| formula | symmetry | functional | colour CIELAB (L*) |
|---|---|---|---|
| Li2HfB4 | #166 | ML-DFT (r2SCAN) | 66 |
| La2Ir3Cu4Al | P-4m2 | ML-DFT (r2SCAN) | 80 |